Machine-learning estimates, not calculations

{"compound": "Ru(0001)/RbDyO2(0001) interface", "method": "ML-r2SCAN+rVV10", "remark": "this method failed a lab check: work of separation", "work per unit area to separate the interface into two free surfaces [J/m^2]": 0.44}
{"compound": "Rh(111)/Er2O2Se(0001) interface", "method": "ML-r2SCAN+rVV10", "remark": "this method failed a lab check: work of separation", "work per unit area to separate the interface into two free surfaces [J/m^2]": 1.65}
{"compound": "Pnma PdSi(101) on P4/mmm NbRu(101)", "method": "ML-r2SCAN+rVV10", "work per unit area to separate the interface into two free surfaces [J/m^2]": 3.53}
{"compound": "P4/mmm TiAl(110) on Im-3m Na(100)", "method": "ML-r2SCAN+rVV10", "work per unit area to separate the interface into two free surfaces [J/m^2]": 0.86}
{"compound": "Fd-3m LaRh2(110) on Fm-3m Al(110)", "method": "ML-r2SCAN+rVV10", "work per unit area to separate the interface into two free surfaces [J/m^2]": 3.68}
{"compound": "SrTiO3(100)/NaYS2(10-14) interface", "method": "ML-r2SCAN+rVV10", "work per unit area to separate the interface into two free surfaces [J/m^2]": 1.77}
{"compound": "Nb3S4(11-20)/CaO(100) interface", "method": "ML-r2SCAN+rVV10", "remark": "this method failed a lab check: work of separation", "work per unit area to separate the interface into two free surfaces [J/m^2]": 0.75}
{"compound": "Ge(110)/TlBr(100) interface", "method": "ML-r2SCAN+rVV10", "work per unit area to separate the interface into two free surfaces [J/m^2]": 0.3}
{"compound": "film of Mg(0001) on YTaO4(010)", "method": "ML-r2SCAN+rVV10", "remark": "this method failed a lab check: a work of adhesion's change between two substrates", "reversible work per unit area to separate the interface into two free surfaces [J/m^2]": 0.66}
{"compound": "PdAs2(100)/ZnSnAs2(100) interface", "method": "ML-r2SCAN+rVV10", "remark": "this method failed a lab check: work of separation", "work per unit area to separate the interface into two free surfaces [J/m^2]": 1.21}
{"compound": "LuMg(100)/NiSb(10-11) interface", "method": "ML-r2SCAN+rVV10", "work per unit area to separate the interface into two free surfaces [J/m^2]": 3.57}
{"compound": "Ba4As2O(110)/tetragonal GeO2(100) interface", "method": "ML-r2SCAN+rVV10", "work per unit area to separate the interface into two free surfaces [J/m^2]": 0.76}
{"compound": "PtGe(001)/NbTe2(10-1) interface", "method": "ML-r2SCAN+rVV10", "work per unit area to separate the interface into two free surfaces [J/m^2]": 0.5}
{"compound": "ZrIr3(100)/MoB(001) interface", "method": "ML-r2SCAN+rVV10", "work per unit area to separate the interface into two free surfaces [J/m^2]": 5.57}
{"compound": "C2/c V2Se9(110) on Pnnm FeSe2(101)", "method": "ML-r2SCAN+rVV10", "work per unit area to separate the interface into two free surfaces [J/m^2]": 0.82}
{"compound": "cubic GeTe(110)/GaAs(110) interface", "method": "ML-r2SCAN+rVV10", "work per unit area to separate the interface into two free surfaces [J/m^2]": 0.79}
{"compound": "Cmc21 ZrGeTe4(010) on F-43m Li2AgSb(110)", "method": "ML-r2SCAN+rVV10", "work per unit area to separate the interface into two free surfaces [J/m^2]": 0.51}
{"compound": "TiAl(110)/KSnAs(10-10) interface", "method": "ML-r2SCAN+rVV10", "remark": "this method failed a lab check: work of separation", "work per unit area to separate the interface into two free surfaces [J/m^2]": 1.49}
{"compound": "PtGe2(110)/Fe3Al2Si4(010) interface", "method": "ML-r2SCAN+rVV10", "work per unit area to separate the interface into two free surfaces [J/m^2]": 2.43}
{"compound": "YPo(100)/Y2Ti2O7(100) interface", "method": "ML-r2SCAN+rVV10", "remark": "this method failed a lab check: work of separation", "work per unit area to separate the interface into two free surfaces [J/m^2]": 1.21}
{"compound": "MgAu(111)/Ca2V2O7(100) interface", "method": "ML-r2SCAN+rVV10", "remark": "this method failed a lab check: work of separation", "work per unit area to separate the interface into two free surfaces [J/m^2]": 1.25}
{"compound": "FeAl6(100)/BaBiO3(111) interface", "method": "ML-r2SCAN+rVV10", "remark": "this method failed a lab check: work of separation", "work per unit area to separate the interface into two free surfaces [J/m^2]": 3.71}
{"compound": "I4/mmm TiGa3(101) on Fm-3m NaI(100)", "method": "ML-r2SCAN+rVV10", "remark": "this method failed a lab check: work of separation", "work per unit area to separate the interface into two free surfaces [J/m^2]": 0.36}
{"compound": "I-42d AgAlTe2(101) on Fm-3m Na2S(110)", "method": "ML-r2SCAN+rVV10", "work per unit area to separate the interface into two free surfaces [J/m^2]": 0.56}